Surrogate-model predictions

Compound; Theory; Remark; Ideal work of separation [J/m²]
trigonal CaMg2Sb2(0001)/orthorhombic BaSiO3(001); ML-predicted r2SCAN+rVV10; -; 0.83
rhombohedral Ti8C5(01-12)/tetragonal ZnGa2Te4(001); ML-predicted r2SCAN+rVV10; this method failed a lab check: work of separation; 1.95
Fm-3m NbN(100) on Pm-3m NiAl(110); ML-predicted r2SCAN+rVV10; -; 2.02
MAX-phase Ti2AlN(0001)/tetragonal VNi3(001); ML-predicted r2SCAN+rVV10; -; 5.8
Fm-3m Cu(100) on I4/mmm Y2BiO2(001); ML-predicted r2SCAN+rVV10; -; 2.62
antifluorite Ir2P(110)/orthorhombic BaPd(010); ML-predicted r2SCAN+rVV10; -; 1.69
bcc Nb(110)/orthorhombic PtGe2(101); ML-predicted r2SCAN+rVV10; -; 3.58
rhombohedral Sb(0001)/C40 NbGe2(0001); ML-predicted r2SCAN+rVV10; -; 1.14
Ag(001) on Si-ended CoSi(111) (FeSi structure); ML-predicted r2SCAN+rVV10; this method has passed no lab check, and failed one on pairs that react; 2.38
fcc Co(111)/hexagonal CuS(0001); ML-predicted r2SCAN+rVV10; -; 2.82
hexagonal SrAg5(0001)/hexagonal ScAl3C3(0001); ML-predicted r2SCAN+rVV10; this method failed a lab check: work of separation; 1.49
P-62m TaN(10-11) on Im-3m Ta(111); ML-predicted r2SCAN+rVV10; -; 4.1
β′-NbRu(101)/chalcopyrite CuInTe2(110); ML-predicted r2SCAN+rVV10; this method failed a lab check: work of separation; 2.13
monoclinic Pd5B2(201)/orthorhombic Pd2B(010); ML-predicted r2SCAN+rVV10; -; 3.27
P-3m1 MgBr2(0001) on Pnma SrY2O4(100); ML-predicted r2SCAN+rVV10; -; 0.29
hexagonal NbN(10-10)/hexagonal WB2(10-12); ML-predicted r2SCAN+rVV10; -; 2.63